Estimates, from a fitted model

# ML-estimated thermal conductivity [W/(m K)]; ML-estimated volume per atom [Å³]; ML-estimated linear thermal expansivity [×10⁻⁶ K⁻¹]; ML-estimated hardness [HV]; ML-estimated highest phonon frequency [cm⁻¹]
SnSe₀.₆Te₀.₄ 0.9 29.0 18.1 79 110
Li₂.₁₆Sb₀.₆S₀.₈₄ 1.7 17.80 23.1 216 390
LiY0.95Ba0.05F4 4.9 12.08 12.8 268 470
F₂Mg₃O₄Ti 4.7 10.65 10.9 756 760
GeO₄Ti 5.0 10.06 6.9 1136 860
Cs₂O₇Sc₄ 2.6 15.74 11.5 753 690
O₆SSb₂ 2.3 14.81 16.6 277 1100
Na₅O₃₀Ta₂W₆Y₃ 1.9 12.50 10.3 525 930